Properties predicted by machine learning for possibly hypothetical materials (not first-principles results)

Compound; Space group; Case; Method; Remark; Result
RuCaB; P4/nmm, #129; (001) surface plane; ML-r2SCAN; -; surface energy γ 0.5 J/m²
ZrBi; R3m, #160; (10-17) surface plane; ML-LDA; -; surface energy γ 1.1 J/m²
TaZn2Pd3Ni6; P4/mmm; -; ML-r2SCAN; -; estimated electronic band gap 0.0 eV
ZrBaSi2; Cmcm, #63; -; ML-r2SCAN; -; enthalpy of formation -0.6 eV per atom
Ga6AgSr; P4/mmm, #123; (112) surface plane; ML-r2SCAN; -; E_vac − EF 4.1 eV
CoSi; C2/m, #12; (110) surface plane; ML-r2SCAN; -; E_vac − EF 5.0 eV
amorphous bismuth-antimony-tellurium-selenium (42 at.% Bi, 9 at.% Sb, 28 at.% Te and 21 at.% Se); -; -; ML-r2SCAN+rVV10; a learned potential made the glass; formation energy -0.2 eV per atom
C15H22AlNO; P-1; -; ML-r2SCAN+rVV10; -; effective hole mass 9 m₀
germanium/Si0.59375Ge0.40625 on Si0.125Ge0.875(110); -; -; ML-HSE06 + SOC; this method failed a lab check; conduction-band offset (Si0.59375Ge0.40625 minus Ge) -0.2 eV
PbTiO3/Y0.5Bi0.5Sc0.25In0.75O3 on SrTiO3(001); -; -; an ML model of a dielectric-dependent hybrid + SOC; this method failed a lab check; valence-band offset (PbTiO3 minus Y0.5Bi0.5Sc0.25In0.75O3) 0.1 eV
Rb3HTe2O8; C2/c, #15; -; ML-HSE06; -; estimated electronic band gap 4.5 eV
Al4NiYSi2; R-3m, #166; -; ML-r2SCAN; -; estimated electronic band gap 0.0 eV
Rh5Sr2P4; Fmmm, #69; neutral rhodium vacancy, rhodium chemical potential at its upper limit; ML-r2SCAN; -; formation energy E_f 1.4 eV
Cu; Fm-3m, #225; dilute Cr impurity; ML-r2SCAN; -; impurity solution energy relative to its pure element 0.6 eV
AgAlS2; P-4m2; (001) surface, from the bulk band edges; ML-HSE06; -; ionisation energy 5.5 eV
film of Ir3Ru on a-Al2O3, with 2 interfacial O atoms per nm²; -; -; ML-r2SCAN; a learned potential made the glass; unrelaxed W_sep 1.6 J/m²
MnSiS3; C2/m, #12; (001) surface plane; ML-r2SCAN+rVV10; -; ionisation energy 6.0 eV
RbAsO2F2; Pnma; F and O on each other's sites, charge: 0; ML-r2SCAN; -; energy cost of swapping two nearby atoms 0.6 eV
amorphous Zr/Sn-doped Al2O3 (12 cation % Zr and 11 cation % Sn); -; -; ML-r2SCAN+rVV10; a learned potential made the glass; volumetric mass density 4.0 g/cm3
In0.3125Al0.625Ga0.0625As/aluminum arsenide on AlAs0.71Sb0.29(110); -; -; ML-HSE06 + SOC; this method failed a lab check; conduction-band offset (AlAs minus In0.3125Al0.625Ga0.0625As) 0.0 eV
Fe4Y3YbO12; Pm, #6; -; ML-HSE06; -; estimated electronic band gap 3.5 eV
monolayer SnSe2 on TiC(100); -; -; ML-r2SCAN+rVV10; -; unrelaxed work of adhesion 0.6 J/m²
Pd5Te3; Ama2; (010) surface; ML-r2SCAN+rVV10; -; surface energy γ 0.7 J/m²
Zr; P6_3/mmc, #194; dilute Al impurity; ML-r2SCAN; -; impurity solution energy relative to its pure element -0.8 eV